Properties predicted by machine learning for real and hypothetical materials

Calculations on the MgTl5S8 (10-11) surface (space group R-3m) with ML-DFT (r2SCAN) yield a surface energy of 0.20 J/m2.